Surrogate-model predictions (not calculations):

## InSe$_{3}$Fe$_{4}$(211) (P$\bar{4}$3m, No. 215), from the bulk band edges
ML-DFT-r2SCAN results
ionization energy: 5.0 eV

## amorphous 63SiO$_{2}$–23.5Nb$_{2}$O$_{5}$–13.6TiO$_{2}$ (mol%)
ML-DFT-r2SCAN results
remark: a learned potential made the glass
static dielectric constant: 9